Output of a DFT surrogate for known or invented materials

- Au(111)/cubic perovskite-structured KMgF3(110): ML-r²SCAN+rVV10 with HSE06 band edges n-type Schottky barrier height 4.3 eV
- Zn(0001)/rock salt-structured SrO(110): ML-r²SCAN+rVV10 with HSE06 band edges n-type Schottky barrier height 1.5 eV
- Sb(0001)/zircon-structured ScPO4(100): ML-r²SCAN+rVV10 with HSE06 band edges n-type Schottky barrier height 2.1 eV
- CuAu(101)/TiO2-terminated cubic perovskite-structured SrTiO3(001): ML-r²SCAN+rVV10 with HSE06 band edges n-type Schottky barrier height 0.4 eV
- CuAu(101) on Zr-ended SrZrO3(101) (orthorhombic perovskite structure): ML-r²SCAN+rVV10 with HSE06 band edges n-type Schottky barrier height 2.3 eV
- Ag(111)/rock salt-structured LiF(001): ML-r²SCAN+rVV10 with HSE06 band edges n-type Schottky barrier height 6.3 eV
- Cu(001) on LiNbO3(11−20) (lithium niobate structure): ML-r²SCAN+rVV10 with HSE06 band edges n-type Schottky barrier height 0.8 eV
- Pb(111)/rock salt-structured NaCl(001): ML-r²SCAN+rVV10 with HSE06 band edges n-type Schottky barrier height 2.8 eV
- Cu(001)/antifluorite-structured Li2O(110): ML-r²SCAN+rVV10 with HSE06 band edges n-type Schottky barrier height 3.5 eV
- Zn(0001)/monoclinic tungsten trioxide-structured WO3(001): ML-r²SCAN+rVV10 with HSE06 band edges n-type Schottky barrier height 0.3 eV
- Au(111)/fluorite-structured ThO2(110): ML-r²SCAN+rVV10 with HSE06 band edges n-type Schottky barrier height 4.3 eV
- Zn(0001)/ilmenite-structured MgTiO3(0001): ML-r²SCAN+rVV10 with HSE06 band edges n-type Schottky barrier height 1.7 eV
- Cu3Au(111) on LaInO3(010) (orthorhombic perovskite structure): ML-r²SCAN+rVV10 with HSE06 band edges n-type Schottky barrier height 2.2 eV
- CuPd(110)/rock salt-structured LiF(001): ML-r²SCAN+rVV10 with HSE06 band edges n-type Schottky barrier height 6.4 eV
- Pb(001) on C(111) (diamond structure): ML-r²SCAN+rVV10 with HSE06 band edges n-type Schottky barrier height 3.8 eV
- W(110)/calcite-structured MgCO3(10−14): ML-r²SCAN+rVV10 with HSE06 band edges n-type Schottky barrier height 2.5 eV
- Ce(001)/orthorhombic perovskite-structured LaGaO3(120): ML-r²SCAN+rVV10 with HSE06 band edges n-type Schottky barrier height 1.5 eV
- Cr(110)/wurtzite-structured ZnO(11−20): ML-r²SCAN+rVV10 with HSE06 band edges n-type Schottky barrier height -0.3 eV
- Zn(0001)/fluorite-structured CdF2(111): ML-r²SCAN+rVV10 with HSE06 band edges n-type Schottky barrier height 0.3 eV
- Al3Sc(111)/orthorhombic perovskite-structured LaInO3(010): ML-r²SCAN+rVV10 with HSE06 band edges n-type Schottky barrier height 1.1 eV
- V(110)/wurtzite-structured ZnO(10−10): ML-r²SCAN+rVV10 with HSE06 band edges n-type Schottky barrier height -0.3 eV
- Mo(110)/wurtzite-structured AlN(11−20): ML-r²SCAN+rVV10 with HSE06 band edges n-type Schottky barrier height 2.7 eV
- Cu(001)/antifluorite-structured Na2O(110): ML-r²SCAN+rVV10 with HSE06 band edges n-type Schottky barrier height 0.8 eV
- Pb(111)/rock salt-structured ScN(001): ML-r²SCAN+rVV10 with HSE06 band edges n-type Schottky barrier height -0.2 eV